ML estimates for real and hypothetical materials (not first-principles results):

Formula; Space group; Theory; Result
SrCa2As2O8; P-1; ML-r²SCAN; electronic part of the relative permittivity at the r²SCAN level 3.00
Ga2Ba2CsF11; I4/mmm; ML-r²SCAN; optical permittivity ε_opt 2.20
Ca2H3Br; P-3m1; ML-r²SCAN; optical permittivity ε_opt 4.41
EuRbAsSe3; P2_1/c; ML-r²SCAN; electronic part of the relative permittivity at the r²SCAN level 6.17
CaCrTeO6; Cc; ML-r2SCAN+U and HSE06; optical permittivity ε_opt 3.89
CdNaAgSiS4; Pc; ML-r²SCAN; electronic part of the relative permittivity at the r²SCAN level 4.78
Cd2ZnTlSi2As5S; P1; ML-HSEsol; optical permittivity ε_opt 10.1
AlSiF6; R-3; ML-r2SCAN+U and HSE06; optical permittivity ε_opt 1.94
RhAsTe; P2_13; ML-r²SCAN; electronic part of the relative permittivity at the r²SCAN level 21.8
Zn2Ga12Sb13P3; P2/c; ML-r²SCAN; electronic part of the relative permittivity at the r²SCAN level 15.0
InBa2SbTe8O6; Fm-3m; ML-HSE; optical permittivity ε_opt 8.8
MgBeSc2O5; Pbam; ML-r²SCAN; electronic part of the relative permittivity at the r²SCAN level 3.86